Output of a DFT surrogate for materials that may not exist (not simulated directly)

1. AlAs/Al0.5625Ga0.4375As0.4375Sb0.5625 on GaAs(001): ML-HSE06 + SOC (remark: this method failed a lab check) valence band offset ΔEv (positive if lower in Al0.5625Ga0.4375As0.4375Sb0.5625) -1.09 eV